Estimates, from a fitted model

For each compound: ML-estimated shear modulus [GPa]; ML-estimated incompressibility [GPa]; ML-estimated thermal conductivity [W/(m K)]
Fe0.16Cr1.84O3 = 100 223 10.3
MoNbCo = 90 244 14.4
ZrI₄ (zirconium tetraiodide) = 6.7 11.1 0.75
Mg₂Ge₀.₅₂Si₀.₄₈ (#225) = 48 54 3.98
SrLa₂Al₂O₇ = 100 160 3.87
TaNbAl₂O₈ (#136) = 110 217 3.37
Ca₀.₄₂Ni₄Sb₉.₇₈Sn₂.₂₂ = 41 79 12.2
Ni₂TiO₄ (nickel orthotitanate) = 75 184 6.1
La3Ti5B15O37 = 58 111 3.32
PrB₅.₇₅₂₆Si₀.₁₁₇₄ = 110 170 62
Zn0.37Ni0.63 = 62 156 63
Zn₃Bi₂ = 15 46.4 1.81
Rh₃CrO₆ = 90 231 11.4
Tb2FeSi6Ni4 = 80 149 13.3
GeMoF (#63) = 55 114 9.5
Sc₂NiO₄ = 69 179 6.5